Output of a DFT surrogate for real and hypothetical materials (not calculations):

AlNbO4 (space group Pnc2)
functional: ML-r2SCAN
electron effective mass: 3.1 m_e

Gd6Al2CdHgS14 (space group P6_3)
functional: ML-r2SCAN
electron effective mass: 2.57 m_e